Values estimated by a neural network for known or invented materials (not first-principles results).

[ML-r2SCAN with HSE06's shift] amorphous Te66Al34 oxide (remark: a learned potential made the glass; this method failed a lab check): estimated Tauc optical gap = 3.79 eV
[ML-r2SCAN+rVV10] a-Si–Al–B–O–N (18.5 at.% Si, 11.1 at.% Al, 7.4 at.% B, 59.2 at.% O and 3.8 at.% N) (remark: a learned potential made the glass): Young's modulus = 75 GPa
[ML-r2SCAN+rVV10 with HSE06 band edges] Fm-3m Fe3Si(111) on P63/mmc Li3P(10-11) (remark: this method failed a lab check): electron injection barrier = -0.06 eV
[ML-r²SCAN] Sr6In3Ni4Pt3Rh2 (No. 65): estimated energy band gap = 0.00 eV